| Formula | Space group | Case | Functional | Remark | Result |
|---|---|---|---|---|---|
| Cr3Si/c-BN(001) Schottky junction | - | - | ML-r²SCAN | - | interface energy 4.44 J/m² |
| ZrTe2/1L BiOBr junction | - | - | ML-r²SCAN+rVV10 with HSE06 band edges | this method failed a lab check | electron barrier 0.13 eV |
| Ti3N | P42/n | (120) surface | ML-r²SCAN | - | surface energy 2.38 J/m² |
| amorphous W86Mg14 oxide | - | - | ML-r²SCAN+rVV10 | a learned potential made the glass | density 5.34 g/cm³ |